Machine-learning estimates, not calculations

Formula  Case  Method  Binding energy for (Si_{Hf}-Ni_{i})⁻ formed from Si_{Hf}⁻ + Ni_{i}⁰ (positive = bound) [eV]
monoclinic HfO2  defect pair of Si on the Hf site and interstitial Ni  estimated hybrid DFT (HSE06)  1.34